Estimates for ideal, clean interfaces

Compound & Functional & Remark & Separation work [J/m^2] \\
\hline
Li(110)/WO3(−101) (monoclinic tungsten trioxide type) stack & ML-predicted r²SCAN+rVV10 & this method failed a lab check: a work of adhesion's change between two substrates & 2.1 \\